Estimates from a network trained on simulations.

We ran ML-DFT-r2SCAN on Cu1 O5 Sr1 Tb2 [Pnma, No. 62] and found that its incompressibility is 135 GPa.
When the (110) face of bromine pentafluoride (BrF$_5$) [Cmc2$_1$, No. 36] is calculated with ML-r²SCAN+rVV10, the VBM depth below vacuum is 9.55 eV.
We ran ML-DFT-r2SCAN on the (21$\bar{3}$2) face of Au1 Cu6 Gd1 In1 Zn4 [P$\bar{6}$m2, No. 187] and found that its surface energy per unit area is 1.29 J m⁻².
When Pd1 Sr1 [Pnma, No. 62] is calculated with ML-DFT-r2SCAN, the formation energy per atom is -0.60 eV/atom.
When Ba1 O6 Ti1 W1 [Pc, No. 7] is calculated with ML-DFT-r2SCAN (remark: without LO-TO splitting), the top zone-centre optical mode is 910 cm-1.
When ordered SrTe$_{0.25}$S$_{0.75}$ [R$\bar{3}$m, No. 166] is calculated with ML-r²SCAN+rVV10, the incompressibility is 48.8 GPa.
When the (20$\bar{1}$) face of Mn3 Pt7 [C2/m, No. 12] is calculated with ML-DFT-r2SCAN, the surface energy per unit area is 1.96 J m⁻².
We ran ML-DFT-r2SCAN on LiAg5F8 [P1] and found that its CBM effective mass is 8.0 m0.
We ran ML-r²SCAN+U on Au1 Te8 V3 [Cm, No. 8] (remark: without LO-TO splitting) and found that its top zone-centre optical mode is 268 cm-1.
When the (100) surface of ScS3 [P21/m] is calculated with ML-r²SCAN+rVV10, the surface energy per unit area is 0.29 J m⁻².
We ran ML-r²SCAN+U on La2MgCrO6 [P-1] and found that its CBM effective mass is 3.5 m0.
We ran ML-DFT-r2SCAN on Si$_{0.6}$Y$_{0.3}$Sc$_{0.1}$O$_{0.957}$N$_{0.562}$ glass (remark: a learned potential made the glass) and found that its predicted gap with tail states is 3.40 eV.
We ran ML-r²SCAN+rVV10 on 58SiO$_2$–23BaO–19ZrO$_2$ glass (mol%) (remark: a learned potential made the glass) and found that its mass density (ρ) is 3.72 g/cm³.
When the interface of AlAs$_{0.9375}$Sb$_{0.0625}$ with Hg$_{0.5625}$Cd$_{0.4375}$S (substrate: GaSb(001)) is calculated with ML-HSE06 with spin–orbit coupling (remark: this method failed a lab check), the valence band offset E$_v$(AlAs$_{0.9375}$Sb$_{0.0625}$) − E$_v$(Hg$_{0.5625}$Cd$_{0.4375}$S) is 0.62 eV.
We ran ML-DFT-HSE06 on the (10$\bar{1}$) face of Fe3 I8 [P2$_1$/c, No. 14] (from the bulk band edges) and found that its VBM depth below vacuum is 6.70 eV.
We ran ML-r²SCAN with HSE06's shift on 49.2Ta$_2$O$_5$–43.8HfO$_2$–7Nb$_2$O$_5$ glass (mol%) (remark: a learned potential made the glass; this method failed a lab check) and found that its predicted Tauc optical gap is 4.58 eV.
We ran ML-DFT-r2SCAN on La11 N6 O16 Ta1 Th3 [Cm, No. 8] and found that its G is 49 GPa.
We ran ML-DFT-r2SCAN on 36.6La$_2$O$_3$–26Al$_2$O$_3$–37.4BaO glass (mol%) (remark: a learned potential made the glass) and found that its static relative permittivity is 17.8.
We ran ML-r²SCAN and r²SCAN+rVV10 on AlGa3Se4 [Pm] and found that its static relative permittivity is 9.0.
We ran ML-r²SCAN with HSE06's shift on Si$_{0.6}$Mg$_{0.37}$La$_{0.03}$O$_{0.6}$N$_{0.677}$ glass (remark: a learned potential made the glass; this method failed a lab check) and found that its predicted Tauc optical gap is 4.94 eV.
We ran ML-r²SCAN with hybrid band edges on a-DyLaO$_3$/monolayer MoTe$_2$ (remark: a learned potential made the glass; this method failed a lab check; 4f levels left out) and found that its electron tunneling barrier is 3.00 eV.
When Gd$_2$BiO$_2$(101) on Ba$_2$ZrO$_4$(001) is calculated with ML-r²SCAN+rVV10 with HSE06 band edges (remark: this method failed a lab check; 4f levels left out), the Schottky barrier height for electrons is 1.01 eV.
We ran ML-DFT-r2SCAN on Ba2 N1 O3 Re1 [Immm, No. 71] and found that its G is 70 GPa.
When amorphous Y81Al11Zr8 oxynitride with 43% N is calculated with ML-r²SCAN with HSE06's shift (remark: a learned potential made the glass; this method failed a lab check), the predicted Tauc optical gap is 3.21 eV.